Machine-learning estimates for known or invented materials.

We ran ML-r²SCAN on Rb2Sr2(CO3)3 (#199) and found that its bulk elastic modulus is 44.4 GPa.